TlMnInCl4 (P21/m) by ML-r2SCAN+U+rVV10 → mean electron mass 0.94 electron masses
YRh contact to c-BN(001) by ML-r2SCAN meta-GGA → interface energy 2.88 J/m²
monolayer PdS2 on Pt(110) by ML-r2SCAN+rVV10 → unrelaxed work of separation 1.81 J/m²
strontium indium oxide Sr<sub>4</sub>In<sub>2</sub>O<sub>7</sub> (P2<sub>1</sub>/c) by ML-r2SCAN meta-GGA → hole mass 2.75 m_e
Ta-terminated Ta<sub>2</sub>N(10−11) covered by Hf(0001) by ML-r2SCAN+rVV10 (remark: this method failed a lab check) → work of separation 4.41 J/m²
SiGe (90.625% Ge)/GeSn (12.5% Sn) on a (110) Si substrate by ML-HSE06 + SOC (remark: this method failed a lab check) → hole barrier from the first layer into the second -0.37 eV
Sr4Np3Bi2PtO15 (P212121) by ML-r2SCAN meta-GGA → predicted band gap 1.21 eV
Zn2SnBi2As (R-3m) by ML-r2SCAN meta-GGA → energy of formation 0.06 eV per atom